| Formula | Symmetry | Case | Functional | Result |
|---|---|---|---|---|
| AuLiTe | P-3m1 | (01-13) surface plane | an ML model of the study of adsorption in HSE06+D4 (starting from r2SCAN's structures) | HSE06-D4 E_ad of H 0.44 eV |
| HfAl5Zn10Ag2Ir6 | Pnma | (110) surface | an ML model of the study of adsorption in HSE06+D4 (starting from r2SCAN+rVV10's structures) | HSE06-D4 E_ad of O -1.36 eV |
| Co4Mg3Te4 | P-43m | (100) surface | ML-RPBE | H adsorption energy (RPBE) -0.38 eV |
| Pd3P8 | R-3 | (10-11) surface | an ML model of the study of adsorption in HSE06 (starting from r2SCAN+rVV10's structures) | HSE06 adsorption energy of H2O -0.46 eV |
| Ca8La3YBi4O24 | I-4m2 | (001) surface plane | ML-r2SCAN | E_ads(O) from r2SCAN 2.61 eV |
| ScAl2Si | I-4m2 | (112) surface plane | ML-r2SCAN | E_ads(H) from r2SCAN -0.50 eV |
| Zr3Y | Pmmn | (010) surface plane | ML-RPBE | H adsorption energy (RPBE) -0.85 eV |
| C3CuSn3 | C2/m | (100) surface plane | ML-RPBE | H adsorption energy (RPBE) 0.04 eV |
| Ba2Cu4USe6 | P21/c | (010) surface plane | ML-r2SCAN | E_ads(H) from r2SCAN 0.31 eV |
| PrNiTl | P-62m | (11-21) surface plane | an ML model of the study of adsorption in HSE06 (starting from r2SCAN's structures) | hydrogen adsorption energy calculated with the HSE06 hybrid functional -0.82 eV |
| L21 Co2FeAl | - | (110) surface plane | ML-r2SCAN | E_ads(H) from r2SCAN -0.84 eV |
| RuZnGa2 | Fm-3m | (110) surface | ML-BEEF-vdW, on RPBE's structures | N adsorption energy (BEEF-vdW) 0.54 eV |
| Ir3SnSb2 | Cmcm | (100) surface plane | an ML model of the study of adsorption in HSE06 (starting from r2SCAN+rVV10's structures) | HSE06 adsorption energy of CO -1.95 eV |
| ThRu2B2 | Fddd | (311) surface plane | ML-RPBE | O adsorption energy (RPBE) -1.91 eV |
| CaY2Cu6 | P6/mmm | (30-31) surface plane | ML-RPBE | E_ads of OOH (RPBE) 1.75 eV |
| Se | Fm-3m | (110) surface plane | ML-RPBE | H adsorption energy (RPBE) 0.34 eV |
| Y7Mg7In2Ga2Sn2 | P3m1 | (21-30) surface | ML-RPBE | H adsorption energy (RPBE) -0.80 eV |
| WRhSi | Pnma | (112) surface plane | ML-r2SCAN | r²SCAN adsorption energy of OOH 2.35 eV |
| ordered Ge0.75Sn0.25O2 | P2 | (010) surface plane | ML-RPBE | H adsorption energy (RPBE) -0.69 eV |
| CuSi | Immm | (100) surface plane | ML-r2SCAN | E_ads(N) from r2SCAN -0.13 eV |
| RbGaCu | F-43m | (111) surface plane | ML-RPBE | C adsorption energy (RPBE) 3.54 eV |
| Ta4MoIr5 | P4/mmm | (112) surface plane | ML-RPBE | O adsorption energy (RPBE) -1.64 eV |
| Fe2TaO4 | Imma | (110) surface | ML-RPBE | E_ads of CO (RPBE) -0.75 eV |
| VPt5 | Cmmm | (010) surface | an ML model of the study of adsorption in HSE06 (starting from r2SCAN's structures) | hydrogen adsorption energy calculated with the HSE06 hybrid functional -0.61 eV |
| ScFeAs2 | P3m1 | (11-20) surface plane | ML-RPBE | N adsorption energy (RPBE) 0.17 eV |
| YPt4Al3 | R-3m | (10-14) surface plane | an ML model of the study of adsorption in HSE06+D4 (starting from r2SCAN's structures) | energy of adsorption of CH3 from the D4-corrected HSE06 hybrid functional 0.19 eV |
| Ti2AuB2 | Cmmm | (010) surface plane | ML-RPBE | E_ads of OH (RPBE) 0.10 eV |
| cementite-type Cr3C | - | (001) surface plane | an ML model of the study of adsorption in HSE06 (starting from r2SCAN+rVV10's structures) | oxygen adsorption energy calculated with the HSE06 hybrid functional -2.18 eV |
| Be2Al3SiRh6 | P4/mmm | (001) surface plane | ML-RPBE | O adsorption energy (RPBE) -0.24 eV |
| Fe3Co2 | I4/mmm | (105) surface plane | an ML model of the study of adsorption in HSE06+D4 (starting from r2SCAN+rVV10's structures) | energy of adsorption of CO from the D4-corrected HSE06 hybrid functional -1.90 eV |
| Ba2Rh4Si2P | I-4m2 | (114) surface | an ML model of the study of adsorption in HSE06 (starting from r2SCAN's structures) | nitrogen adsorption energy calculated with the HSE06 hybrid functional -0.18 eV |
| IrAuZn2 | Fddd | (101) surface plane | ML-r2SCAN | r²SCAN adsorption energy of CO -2.20 eV |